Surrogate-model predictions for materials that may not exist (not calculations):

[ML-r2SCAN+U] TaU3Cs2O12 (Cm): valence-band hole effective mass = 20.1 m₀
[ML-r2SCAN] amorphous silicon scandium oxide (Sc/(Si+Sc) = 0.12) (remark: a learned potential made the glass): ΔE_f = -2.99 eV/atom
[ML-r2SCAN with hybrid band edges] a-Si0.6Al0.4O1.8 in contact with Si (remark: a learned potential made the glass; this method failed a lab check): electron tunneling barrier = 2.46 eV
[ML-r2SCAN+rVV10] Sn3TiSb5 (Pm): estimated bandgap energy = 0.00 eV
[ML-r2SCAN+rVV10] MoSi2-type TaNi2(001) deposited on cubic NaCl(100) (remark: this method failed a lab check): separation work = 0.51 J m-2
[ML-r2SCAN+rVV10] amorphous Hf60Zr23Ti11Al6 oxide (remark: a learned potential made the glass): volumetric mass density = 7.72 g/cm³
[ML-HSE06] CaCoO3 (P21/c): ΔE_f = -1.80 eV/atom
[an ML model of a dielectric-dependent hybrid with spin–orbit coupling] KNbO3/SrZr0.25Ge0.75O3, pseudomorphic on KTaO3(001) (remark: this method failed a lab check): ΔE_v (KNbO3 relative to SrZr0.25Ge0.75O3) = -0.02 eV
[ML-r2SCAN] RaSr7Ga4Nb4O24 (P3m1), (11-20) surface: ionization potential = 6.27 eV
[ML-r2SCAN] Zn4Ag2Ti (Cmmm): plasma energy = 4.81 eV
[ML-r2SCAN+rVV10] B2 TbMg(100) deposited on cubic ThN(100) (remark: this method failed a lab check): separation work = 1.89 J m-2
[ML-r2SCAN] V4Co5As5 (I-4): ΔE_f = -0.43 eV/atom
[ML-r2SCAN+rVV10] hexagonal CrSi2(10-10) deposited on cubic CdS(110) (remark: this method failed a lab check): separation work = 1.56 J m-2
[ML-r2SCAN] Bi6FeMn5(10-14) surface (R-3): electron work function = 4.20 eV
[ML-HSE06 with spin–orbit coupling] AlAs0.625Sb0.375/In0.1875Al0.8125As0.6875Sb0.3125, pseudomorphic on InP(110) (remark: this method failed a lab check): ΔE_v (AlAs0.625Sb0.375 relative to In0.1875Al0.8125As0.6875Sb0.3125) = -0.04 eV
[ML-HSE06] Y7LaO12 (C2/c), zirconium substituting for lanthanum (Zr_La) (remark: further charges may be stable): (0/+1) CTL above the VBM = 4.93 eV
[ML-r2SCAN+rVV10] tetragonal LaCuOS(001) deposited on fcc Pb(111) (remark: this method failed a lab check): separation work = 1.21 J m-2
[ML-r2SCAN+rVV10] NpRb6CsTe10S4 (P-1): valence-band hole effective mass = 4.0 m₀
[ML-r2SCAN] Hf2SrO6 (P-31m): bulk elastic modulus = 98 GPa
[ML-r2SCAN] MgBe12C5N2 (R-3m): estimated bandgap energy = 1.83 eV
[ML-r2SCAN+U] IrNi3CoBaO3 (Cc): electron effective mass = 3.0 m₀
[ML-r2SCAN with HSE06 band edges] HgMgGe2P4 (I-4), interstitial H, in the growth that favours it most (remark: further charges may be stable): defect formation energy with E_F halfway between the VBM and CBM = 1.35 eV
[ML-r2SCAN with HSE06 band edges] Na2Se (Fm-3m), C on Se's site, in the growth that favours it most (remark: further charges may be stable): defect formation energy with E_F halfway between the VBM and CBM = 3.71 eV
[ML-r2SCAN] Fe2RaS4 (I4/m) (remark: without LO-TO splitting): highest phonon wavenumber at q = 0 (without LO–TO splitting) = 392 1/cm